{"compound": "CaFe(TeO4)2", "space_group": "No. 119", "method": "ML-r2SCAN+U", "estimated least direct gap slope with log volume [eV]": 2.60}
{"compound": "Fe3Ti2Si3O12", "space_group": "No. 109", "method": "ML-r2SCAN+U", "estimated least direct gap slope with log volume [eV]": 1.97}
{"compound": "SnP4O7", "space_group": "No. 164", "method": "ML-r2SCAN+rVV10", "estimated least direct gap slope with log volume [eV]": 2.23}
{"compound": "Zn3MnS4", "space_group": "Pmn21", "method": "ML-r2SCAN+rVV10", "estimated least direct gap slope with log volume [eV]": -3.05}
{"compound": "Zr6CI12", "space_group": "No. 148", "method": "ML-r2SCAN+rVV10", "estimated least direct gap slope with log volume [eV]": 0.55}
{"compound": "MgSe", "space_group": "No. 186", "method": "ML-r2SCAN+rVV10", "estimated least direct gap slope with log volume [eV]": -4.72}
{"compound": "InYMoO6", "space_group": "No. 102", "method": "ML-r2SCAN+U", "estimated least direct gap slope with log volume [eV]": -1.78}
{"compound": "Mg3MnSe4", "space_group": "No. 121", "method": "ML-r²SCAN", "estimated least direct gap slope with log volume [eV]": -3.54}
{"compound": "Sr2Bi2O7", "space_group": "No. 74", "method": "ML-r²SCAN", "estimated least direct gap slope with log volume [eV]": -4.56}
{"compound": "Sr4CoRe2O12", "space_group": "R-3m", "method": "ML-r2SCAN+U", "estimated least direct gap slope with log volume [eV]": 2.72}
{"compound": "Hf4Ti7Sn3O28", "space_group": "Cmmm", "method": "ML-r²SCAN", "estimated least direct gap slope with log volume [eV]": -2.93}
{"compound": "Sr16Ga14WO40", "space_group": "No. 46", "method": "ML-r²SCAN", "estimated least direct gap slope with log volume [eV]": -1.70}
{"compound": "Ni3In4O6F6", "space_group": "No. 217", "method": "ML-r2SCAN+U", "estimated least direct gap slope with log volume [eV]": -1.63}
{"compound": "RuV3O9", "space_group": "No. 2", "method": "ML-r²SCAN", "estimated least direct gap slope with log volume [eV]": 0.49}
{"compound": "Si12H8FeMoPb2O4", "space_group": "P21/m", "method": "ML-r2SCAN+rVV10", "estimated least direct gap slope with log volume [eV]": 0.52}
{"compound": "Na4CoTeO6", "space_group": "No. 13", "method": "ML-r2SCAN+U", "estimated least direct gap slope with log volume [eV]": -2.61}